Estimates only: a machine-learned model predicted what each named method would give, and no value below is a calculation or measurement. Some random noise has been added.

For reference, the ML-HSE complex binding energy (sum of the two neutral formation energies minus that of the neutral pair) for substitutional arsenic on the Se site next to hafnium on the Mo sublattice in 1L-MoSe$_{2}$ is about 0.5 eV.
Method: ML-HSE; property: incremental interstitial binding energy; structure: the Co_i defect attached to a vacancy whose nearest neighbours include one In in diamond cubic elemental silicon (remark: all defects neutral); value: 2.6 eV.
The ML-HSE result for the overall cluster binding energy (all species neutral, positive when more stable than the fully separated parts) of a vacancy with one Zn and one Si on neighbouring lattice sites in germanium is about 1.1 eV.
Modelling the chromium interstitial at the boundary between Si(001) and a film of a-Ta$_{0.9}$Nb$_{0.1}$O$_{2.5}$ (remark: an idealized interface; a learned potential made the glass) with ML-r²SCAN, one finds that the interfacial segregation energy is -0.5 eV.
When an extra manganese atom between lattice sites trapped by the vacancy-centred PV cluster in elemental silicon (Si) is treated with ML-HSE, the attachment energy (one extra neutral interstitial joining a neutral cluster, positive if bound) is about 3.55 eV.
The short answer is that the ML-r²SCAN relaxed separation work for the Sb(0001)/LaOBr(001) (matlockite structure) stack with 7.3 atoms/nm² of oxygen between the layers (remark: not checked against measurements) is 0.2 J m⁻².
ML-HSE | the Mn–vacancy complex (Mn_i–Vac_Hf) in m-hafnia | complex binding energy (isolated defects minus complex) for neutral defects | about 9.7 eV
The ML-r²SCAN functional places the bulk-to-interface transfer energy (dopant energy at the best interface site minus that in the semiconductor) for an interface between PdTe (relaxed from COD 1538227) and Si(111) containing an extra tungsten atom between lattice sites (remark: an idealized interface) at -2.0 eV.
For the binding energy (positive if they attract) (between neutral defects) of a defect pair of an aluminum interstitial and a zirconium interstitial in zincblende GaSb, ML-HSE yields about 0.82 eV.
Method: ML-r²SCAN; property: relaxed separation work (lower of the values for leaving the impurity on the film or on the substrate); structure: Al-terminated Ti$_{3}$AlC$_{2}$(0001) (312 MAX structure) covered first with hydrogen at 0.67 monolayer coverage and then with Ir(111) (remark: not checked against measurements); value: 2.86 J m⁻².
Note that the ML-r²SCAN segregation energy per atom (most stable interface position minus a position inside the semiconductor) for substitutional tellurium on the Ge site at the plane of contact between Pb (fcc) and Ge(001) (remark: an idealized interface) is -2.70 eV.
When an antimony–bromine defect pair (Sb_B–Br_N) in h-BN is treated with ML-HSE, the E_bind (neutral defects, energy released on pairing) is 4.1 eV.
The value we adopt for the ML-r²SCAN work of adhesion (energy per area to part the interface into relaxed surfaces, leaving the impurity where the energy is lower) of the Os(0001)/B-terminated NbB$_{2}$(0001) (aluminium diboride structure) junction incorporating an amount of sulfur equivalent to 1/3 ML (remark: not checked against measurements) is 0.32 J m⁻².
